These calculated values have been blurred a little, so none is exact

monoclinic HfO2, first-neighbour pair formed by the Ca_Hf substitutional defect and Sc on the Hf sublattice | approximate HSE06 (remark: the host may rearrange around Ca_Hf–Sc_Hf(0); the host may rearrange around Ca_Hf–Sc_Hf(-1)) | transition level below conduction band (0/-1): 4.42 eV
silicon, In replacing a Si atom paired with an extra, interstitial Cr atom | approximate HSE06 | +1/0 thermodynamic level below the CBM: 0.56 eV